Zn3AuBa (Cmcm, No. 63) by ML-r2SCAN → density ρ 8.0 g cm⁻³